Surrogate-model predictions

[ML-predicted r2SCAN+rVV10] orthorhombic Cu3PSe4(010)/tetragonal Tb2O2Te(101) junction: work of interfacial separation = 0.67 J/m²
[ML-predicted r2SCAN+rVV10] cubic Ta(110)/orthorhombic Mo2C(010) junction: work of interfacial separation = 5.11 J/m²
[ML-predicted r2SCAN+rVV10] cubic ScPd3(111)/tetragonal BaHfN2(001) junction (remark: this method failed a lab check: work of separation): work of interfacial separation = 1.2 J/m²
[ML-predicted r2SCAN+rVV10] cubic Na(111)/trigonal Sc2C(0001) junction: work of interfacial separation = 1.08 J/m²
[ML-predicted r2SCAN+rVV10] Cmcm MgTi2O5(001) on P-3m1 Nd2O2Se(0001): work of interfacial separation = 1.44 J/m²
[ML-predicted r2SCAN+rVV10] trigonal BaMg2Bi2(0001)/rhombohedral ZnPtF6(12-32) junction: work of interfacial separation = 2.57 J/m²
[ML-predicted r2SCAN+rVV10] Zn(0001)/NiSi2(110) (fluorite structure) interface (remark: this method has passed no lab check, and failed one on pairs that react): work of separation (WoS) = 1.7 J/m²
[ML-predicted r2SCAN+rVV10] La(111)/NbB(111) (CrB structure) interface (remark: this method has passed no lab check, and failed one on pairs that react): work of separation (WoS) = 2.97 J/m²
[ML-predicted r2SCAN+rVV10] P6/mmm YSi2(10-11) on Pna21 CdP2(100) (remark: this method failed a lab check: work of separation): work of interfacial separation = 0.98 J/m²
[ML-predicted r2SCAN+rVV10] I4/mmm VNi3(112) on Pm-3m RuAl(100): work of interfacial separation = 5.28 J/m²
[ML-predicted r2SCAN+rVV10] Ni(111)/LaB6(111) (calcium hexaboride structure) interface (remark: this method has passed no lab check, and failed one on pairs that react): work of separation (WoS) = 2.87 J/m²
[ML-predicted r2SCAN+rVV10] rhombohedral RbLaS2(10-14)/orthorhombic Sc2Te3(001) junction: work of interfacial separation = 0.49 J/m²
[ML-predicted r2SCAN+rVV10] cubic ThGe(100)/monoclinic NbSb2(20-1) junction: work of interfacial separation = 1.44 J/m²
[ML-predicted r2SCAN+rVV10] tetragonal Hf3Ge(110)/orthorhombic NdRhO3(100) junction (remark: this method failed a lab check: work of separation): work of interfacial separation = 5.57 J/m²
[ML-predicted r2SCAN+rVV10] cubic Ag(100)/trigonal IrGe4(10-10) junction: work of interfacial separation = 1.67 J/m²
[ML-predicted r2SCAN+rVV10] cubic GeTe(100)/rhombohedral KLaS2(10-11) junction: work of interfacial separation = 0.48 J/m²
[ML-predicted r2SCAN+rVV10] cubic ZrW2(111)/cubic PdSb2(100) junction: work of interfacial separation = 3.38 J/m²
[ML-predicted r2SCAN+rVV10] tetragonal W2B(001)/cubic Mo(111) junction: work of interfacial separation = 5.47 J/m²
[ML-predicted r2SCAN+rVV10] tetragonal NbGa3(001)/cubic La2Sn2O7(100) junction (remark: this method failed a lab check: work of separation): work of interfacial separation = 1.43 J/m²
[ML-predicted r2SCAN+rVV10] tetragonal ZnSnAs2(110)/tetragonal ZnSnP2(110) junction: work of interfacial separation = 1.75 J/m²
[ML-predicted r2SCAN+rVV10] CuAu(101)/Y2SiO5(001) (X2 oxyorthosilicate structure) interface (remark: this method failed a lab check: a work of adhesion's change between two substrates): work of separation (WoS) = 0.88 J/m²
[ML-predicted r2SCAN+rVV10] tetragonal FePt(100)/tetragonal TiAl(101) junction: work of interfacial separation = 4.45 J/m²
[ML-predicted r2SCAN+rVV10] cubic Mo3Ga(111)/orthorhombic PtSi(100) junction: work of interfacial separation = 4.54 J/m²
[ML-predicted r2SCAN+rVV10] rhombohedral Ni3C(11-23)/trigonal Ti2O(0001) junction: work of interfacial separation = 6.07 J/m²